# Output of a DFT surrogate for known or invented materials (not calculations)

Formula, Theory, Remark, Work of separation [J/m²]
two-layer PtSe3, ML-r2SCAN+rVV10, this method failed a lab check, 0.353